Estimates for ideal, clean interfaces

At the ML-estimated r2SCAN+rVV10 level, a cubic ScS(100)/rhombohedral Ge4As2Te7(0001) junction (remark: this method failed a lab check: work of separation) shows a work of separation of 0.77 J/m².

According to ML-estimated r2SCAN+rVV10, I4/mmm WSi2(110) on Immm CsS(010) (remark: this method failed a lab check: work of separation) has a work of separation of 0.97 J/m².